ML-r2SCAN+rVV10 predicts that N9H10O3 in P21 has a density of states effective mass of holes of 11.5 m0.
ML-r2SCAN meta-GGA predicts that MgPd2Au6 in P42/mnm has an absorption cross section per unit volume of a small sphere in water from 700 to 1350 nm of 4.55 μm²/μm³.
ML-r2SCAN meta-GGA gives BaV3NS4 in C2/m a DOS at E_F of 0.231 per eV per atom.
ML-r2SCAN+rVV10 gives Cu2AsF in P63/mmc an absorption cross section per unit volume of a small sphere in water from 400 to 700 nm of 26.4 μm²/μm³.
ML-r2SCAN meta-GGA predicts that YFe2As in R3m has a largest on-site spin moment (sphere-integrated) of 2.72 μB.
ML-r2SCAN meta-GGA gives BaCaAg2P2 in P-3m1 (T/K = 300) a lattice thermal conductivity κ_l in the c direction of 1.85 W/m-K.
ML-r2SCAN+U+rVV10 gives W2MoO7 in P21 a D_calc of 8.40 g/cc.
ML-r2SCAN+rVV10 predicts that Ba3NI3 in C2/m has an estimated direct band gap of 2.08 eV.
ML-r2SCAN+rVV10 with HSE06 band edges predicts that SiGe(110)/WSe2(0001) has a CBO (film relative to the substrate) of -0.28 eV.
ML-r2SCAN+rVV10 gives CuPdF5 in C2/c a shear sound velocity of 2.07 km/s.
ML-r2SCAN meta-GGA gives Ta4CoGe in I422 a max. atomic moment of 0.70 μB.
ML-r2SCAN+rVV10 gives La3YSc2P6 in F-43m a D_calc of 4.40 g/cc.